Learned estimates of DFT results for possibly hypothetical materials (not simulated directly):

With ML-r²SCAN+rVV10 with HSE06 band edges, we obtain for Cu(111) on a SiO$_{2}$(111) (α-cristobalite type) substrate an n-type Schottky barrier of 4.81 eV. Calculations on Sn(100) on a matlockite-structured BiOCl(001) substrate with ML-r²SCAN+rVV10 with HSE06 band edges yield an n-type Schottky barrier of -0.08 eV. Calculations on Sn(100) on a Si-terminated X1 oxyorthosilicate-structured La$_{2}$SiO$_{5}$(010) substrate with ML-r²SCAN+rVV10 with HSE06 band edges yield an n-type Schottky barrier of 2.24 eV. Calculations on K(110) on SnO2(110) (rutile structure) with ML-r²SCAN+rVV10 with HSE06 band edges yield an n-type Schottky barrier of -0.73 eV. Calculations on Sb(0001) on a matlockite-structured LaOCl(001) substrate with ML-r²SCAN+rVV10 with HSE06 band edges yield an n-type Schottky barrier of 2.00 eV. With ML-r²SCAN+rVV10 with HSE06 band edges, we obtain for Al(111) on a Ca-terminated orthorhombic perovskite-structured CaZrO$_{3}$(010) substrate an n-type Schottky barrier of 0.95 eV. With ML-r²SCAN+rVV10 with HSE06 band edges, we obtain for TiN(001) on YVO4(100) (zircon structure) an n-type Schottky barrier of 0.15 eV. Calculations on Bi(0001) on a valentinite-structured Sb$_{2}$O$_{3}$(100) substrate with ML-r²SCAN+rVV10 with HSE06 band edges yield an n-type Schottky barrier of 1.35 eV. With ML-r²SCAN+rVV10 with HSE06 band edges, we obtain for Au(111) on a K-terminated cubic perovskite-structured KMgF$_{3}$(001) substrate an n-type Schottky barrier of 6.06 eV. Calculations on Cu(001) on BaWO4(101) (scheelite structure) with ML-r²SCAN+rVV10 with HSE06 band edges yield an n-type Schottky barrier of 2.44 eV. Calculations on Pt(001) on a fluorite-structured SrF$_{2}$(111) substrate with ML-r²SCAN+rVV10 with HSE06 band edges yield an n-type Schottky barrier of 4.63 eV. With ML-r²SCAN+rVV10 with HSE06 band edges, we obtain for Au(001) on a B-type pentoxide-structured Nb$_{2}$O$_{5}$(100) substrate an n-type Schottky barrier of 0.42 eV. With ML-r²SCAN+rVV10 with HSE06 band edges, we obtain for TiAl(101) on a SiO$_{2}$(110) (rutile type) substrate an n-type Schottky barrier of 3.37 eV. Calculations on Pd(001) on SrO(110) (rock salt structure) with ML-r²SCAN+rVV10 with HSE06 band edges yield an n-type Schottky barrier of 2.32 eV. With ML-r²SCAN+rVV10 with HSE06 band edges, we obtain for CuAu(101) on a SiO$_{2}$(0001) (quartz type) substrate an n-type Schottky barrier of 2.75 eV.